Estimated by a model fitted to DFT

According to ML-r2SCAN+rVV10, α-Ga (100) on cubic YMg (100) has an ideal work of separation of 2.7 J/m^2.
According to ML-r2SCAN+rVV10, P63/mmc Er(0001) on Pm-3m ScPt(110) has an ideal work of separation of 2.78 J/m^2.
At the ML-r2SCAN+rVV10 level, I4/mmm MoSi2(101) on Cmcm CaSO4(100) (remark: this method failed a lab check: work of separation) shows an ideal work of separation of 0.43 J/m^2.
At the ML-r2SCAN+rVV10 level, P-3m1 BaMg2As2(0001) on P63mc ZnS(0001)A [4H polytype] shows an ideal work of separation of 0.54 J/m^2.
At the ML-r2SCAN+rVV10 level, orthorhombic Nb5B6 (010) on tetragonal Hf3Si2 (100) shows an ideal work of separation of 4.34 J/m^2.
According to ML-r2SCAN+rVV10, the Cd (0001)/graphite-structured C (0001) interface (remark: this method failed its lab check) has an ideal work of separation of 0.36 J/m^2.
According to ML-r2SCAN+rVV10, Cmmm Ta5B6(010) on P63/mmc WB2(0001) has an ideal work of separation of 6.53 J/m^2.
At the ML-r2SCAN+rVV10 level, tetragonal ZrSiSe (001) on tetragonal TlAlF4 (001) (remark: this method failed a lab check: work of separation) shows an ideal work of separation of 0.25 J/m^2.
According to ML-r2SCAN+rVV10, cubic Fe (110) on orthorhombic BiF3 (100) (remark: this method failed a lab check: work of separation) has an ideal work of separation of 1.04 J/m^2.
According to ML-r2SCAN+rVV10, anti-ThCr2Si2-type La2BiO2 (101) on fcc Au (110) has an ideal work of separation of 1.56 J/m^2.
At the ML-r2SCAN+rVV10 level, CsCl-type NdCd (110) on hexagonal AuSn (0001) shows an ideal work of separation of 2.47 J/m^2.
According to ML-r2SCAN+rVV10, hexagonal YCuO2 (11-22) on rhombohedral LiRhO2 (10-14) has an ideal work of separation of 1.62 J/m^2.
At the ML-r2SCAN+rVV10 level, orthorhombic FeP2 (101) on Ruddlesden-Popper Ca3Ti2O7 (100) shows an ideal work of separation of 1.23 J/m^2.
At the ML-r2SCAN+rVV10 level, R-3m PtTe(0001) on P-6m2 WN(0001) shows an ideal work of separation of 2.27 J/m^2.
At the ML-r2SCAN+rVV10 level, monoclinic La2Si2O7 (011) on tetragonal BaO2 (001) shows an ideal work of separation of 0.74 J/m^2.
At the ML-r2SCAN+rVV10 level, Fm-3m Co2MnSn(110) on P-3m1 Zr5Te6(10-11) shows an ideal work of separation of 1.58 J/m^2.